Surrogate-model predictions

ML-HSE06 predicts that the S_C-Cl_i complex in 3C-SiC (space group F-43m) has a binding energy when E_F lies at the valence band's top of -1.2 eV.

ML-HSE06 predicts that the nearest-neighbour pair of the Sb_Mg substitutional defect and Mn substituting for Mg in rock-salt MgO has a pair binding energy at total charge +2 of 0.34 eV.

ML-predicted HSE06 predicts that the Be_C-Ni_i complex in diamond has a binding energy with the Fermi level at the valence band's top of 3.51 eV.

ML-HSE06 gives a complex of N replacing an As atom and Zn at a B site in cubic BAs (space group F-43m) a complex binding energy, N_As(0) + Zn_B(-1) → N_As–Zn_B(-1) of 1.1 eV.

ML-HSE06 predicts that the P-on-S substitution adjacent to a single Ga atom replacing Mo in 2H-MoS2 (space group P63/mmc) has a complex binding energy for total charge -1 of 0.64 eV.

surrogate HSE06 predicts that substitutional C on the As sublattice paired with interstitial O in CuAu-I ordered InGaAs2 (space group P-4m2) (an ordered alloy) has a binding energy with pair and constituents neutral of 0.55 eV.

estimated HSE06 gives interstitial O next to interstitial O in zinc-blende GaAs a binding energy when E_F lies at the valence band's top of 0.41 eV.

ML-estimated HSE06 gives the K interstitial next to S occupying one O site in monoclinic ZrO2 a pair binding energy for a Fermi level at the host's own trapped hole's level of -0.8 eV.

surrogate HSE06 predicts that Ti at a site normally held by Al directly beside an extra Fe atom between lattice sites in theta-Al2O3 has a charge-neutral pair binding energy of 0.54 eV.

surrogate HSE06 predicts that Cl on O's site next to Ge on Cu's site in cuprite Cu2O has a binding energy for Cl_O(+1) + Ge_Cu(+1) → Cl_O–Ge_Cu(+2) of -0.84 eV.

estimated HSE06 predicts that the S_O-Ta_Ga complex in monoclinic Ga2O3 has a Fermi-level-dependent binding energy at the host's own trapped hole's level of -2.12 eV.

ML-estimated HSE06 predicts that a single Fe atom replacing Ga and one As atom in place of a host Ga atom on neighbouring sites in wurtzite GaN (space group P63mc) has a binding energy of the 0 complex of 0.44 eV.

estimated HSE06 gives Sc on Si's site next to interstitial Co in zinc-blende SiGe (an ordered alloy) a binding energy (positive if they attract) (Fermi level at mid-gap) of 0.58 eV.

ML-HSE06 gives Al substituting for In paired with Se replacing an O atom in crystalline InGaZnO4, with Ga and Zn ordered in rows a binding energy with the Fermi level at the valence band's top of 0.85 eV.

ML-estimated HSE06 gives the Ge_B-La_B complex in h-BN (space group P63/mmc) a binding energy of the neutral pair of 0.59 eV.

surrogate HSE06 predicts that Mo on Ti's site next to Sc on Ti's site in rutile TiO2 has a binding energy (positive if they attract) (Mo_Ti(+2) + Sc_Ti(+1) → Mo_Ti–Sc_Ti(+3)) of 0.05 eV.

ML-HSE06 gives a nearest-neighbor pair of a C interstitial and Al at a Ga site in cubic GaP a binding energy in the neutral charge state of 0.37 eV.

ML-estimated HSE06 gives the Nb_In-Te_P pair in zinc-blende InP (space group F-43m) a fixed-charge binding energy (q = +2) of -0.24 eV.

surrogate HSE06 predicts that the S_O-N_i complex in HfZrO4 (space group Pc) (an ordered alloy) has a fixed-charge binding energy (q = +3) of 1.05 eV.

ML-estimated HSE06 gives the Cu_Zn substitutional defect as a nearest neighbour of a single La atom replacing Zn in wurtzite ZnO a binding energy for E_F pinned at the valence band's top of -0.03 eV.

ML-predicted HSE06 gives Ge at a site normally held by W next to one Al atom in place of a host W atom in 2H-WSe2 (space group P63/mmc) a pair binding energy at total charge -2 of -0.06 eV.

estimated HSE06 predicts that the N_Ge-W_Ge complex in germanium has a pair binding energy (N_Ge(0) + W_Ge(+1) → N_Ge–W_Ge(+1)) of 1.87 eV.

estimated HSE06 predicts that interstitial Cu immediately neighbouring the As_Hf substitutional defect in monoclinic HfO2 has an energy gain upon As_Hf(+1) + Cu_i(+1) → As_Hf–Cu_i(+2) of 0.39 eV.

ML-estimated HSE06 predicts that La on the In sublattice and an interstitial Li atom side by side in bixbyite In2O3 has a binding energy (positive if they attract) (between neutral defects) of 0.07 eV.